Machine-learning estimates, not calculations

cubic BN, Sr on the B sublattice paired with the S-on-N substitution at nearest-neighbour distance
functional: ML-estimated HSE06
remark: shallow levels aren't counted
(+2/+1) level measured from the valence band maximum: 0.59 eV

HfSiO4 [I41/amd], Al on Si's site next to Cu on Si's site
functional: ML-HSE06
remark: shallow levels aren't counted
position of the 0/-1 level above the VBM: 0.99 eV